Learned estimates of DFT results for known or invented materials

ML-DFT (r2SCAN) run on Li2CuAs3O11 (P-42_1m) finished: me* = 6 m_e
ML-r2SCAN+rVV10 with HSE06 band edges run on NiAs-type rhodium monotelluride (10-10) contact to orthorhombic germanium monosulfide (100) (remark: this method failed a lab check) finished: n-type barrier height = 1.2 eV
ML-r2SCAN+rVV10 run on cubic cesium chloride (110)/monoclinic alumina(100) (remark: this method failed a lab check) finished: work of interfacial separation = 0.3 J m-2
ML-DFT (r2SCAN) run on In24Nb7PO56 (Fmm2) finished: predicted band gap = 2.1 eV